Within ML-DFT-r2SCAN, tetragonal LaScRuGe2 in I-4m2, #119 is found to have a rms Fermi velocity of 3.78 ×10⁵ m/s.
Within ML-DFT-r2SCAN, monoclinic Ca8Zn2In in C2/m, #12 is found to have a rms Fermi velocity of 3.13 ×10⁵ m/s.
Within ML-DFT-r2SCAN, cubic CaV2Al20 in Fd-3m, #227 is found to have a rms Fermi velocity of 3.65 ×10⁵ m/s.
Within ML-DFT-r2SCAN, MgTa3S6 in P6322 is found to have a rms Fermi velocity of 3.67 ×10⁵ m/s.
orthorhombic WAu5 in Cmmm, #65 was studied in ML-DFT-r2SCAN, where its rms Fermi velocity equals 6.32 ×10⁵ m/s.
Within ML-DFT-r2SCAN, orthorhombic Li3Cu8Au9 in Pmna, #53 is found to have a rms Fermi velocity of 9.4 ×10⁵ m/s.
Within ML-DFT-r2SCAN, cubic ZrSn in Pm-3m, #221 is found to have a rms Fermi velocity of 5.33 ×10⁵ m/s.
orthorhombic CsPaTiTe5 in Pmma, #51 was studied in ML-r2SCAN+rVV10, where its rms Fermi velocity equals 4.37 ×10⁵ m/s.
tetragonal LuRhC in P42/mmc, #131 was studied in ML-DFT-r2SCAN, where its rms Fermi velocity equals 5.61 ×10⁵ m/s.
Within ML-DFT-r2SCAN, orthorhombic Y5IrMg2 in Pbam, #55 is found to have a rms Fermi velocity of 2.21 ×10⁵ m/s.
Within ML-DFT-r2SCAN, monoclinic Nb2VSe6 in C2/m, #12 is found to have a rms Fermi velocity of 2.38 ×10⁵ m/s.
Within ML-DFT-r2SCAN, monoclinic Sc6SnAu2Se3 in C2/m, #12 is found to have a rms Fermi velocity of 3.13 ×10⁵ m/s.
Within ML-DFT-r2SCAN, rhombohedral Nd9Ti4Ni2Ag8Rh4 in R-3m, #166 is found to have a rms Fermi velocity of 2.19 ×10⁵ m/s.
Within ML-DFT-r2SCAN, tetragonal La2Sn4GeAl3 in P-4m2, #115 is found to have a rms Fermi velocity of 7.76 ×10⁵ m/s.
tetragonal Hf3TiP4 in P-4, #81 was studied in ML-DFT-r2SCAN, where its rms Fermi velocity equals 4.47 ×10⁵ m/s.
Within ML-DFT-r2SCAN, monoclinic Ca2Zr3Ir2 in C2/m, #12 is found to have a rms Fermi velocity of 2.98 ×10⁵ m/s.
Within ML-DFT-r2SCAN, Y2Co3Ge9Au4 in Cm is found to have a rms Fermi velocity of 4.06 ×10⁵ m/s.
MgRuIn in P-62m was studied in ML-DFT-r2SCAN, where its rms Fermi velocity equals 3.99 ×10⁵ m/s.
monoclinic NbPtMnGa in C2, #5 was studied in ML-DFT-r2SCAN, where its rms Fermi velocity equals 2.74 ×10⁵ m/s.
Within ML-r2SCAN+rVV10, tetragonal CaLa3S4 in I4/m, #87 is found to have a rms Fermi velocity of 6.28 ×10⁵ m/s.
Within ML-DFT-r2SCAN, tetragonal LuPdSe2 in P4/nmm, #129 is found to have a rms Fermi velocity of 5.75 ×10⁵ m/s.
Within ML-DFT-r2SCAN, monoclinic Ni8SiP2 in C2/m, #12 is found to have a rms Fermi velocity of 3.36 ×10⁵ m/s.
Within ML-DFT-r2SCAN, tetragonal CaScSe6 in P4/mmm, #123 is found to have a rms Fermi velocity of 10.8 ×10⁵ m/s.
Within ML-DFT-r2SCAN, triclinic Y3Bi2Zr4 in P-1, #2 is found to have a rms Fermi velocity of 2.07 ×10⁵ m/s.